Within ML-HSE, Mn5Fe5O4F16 (space group P2) is found to have an ε∞ of 2.93.
Within ML-r²SCAN and r²SCAN+rVV10, TeAs4SeO12 (space group P-3m1) is found to have an ε(0) of 22.8.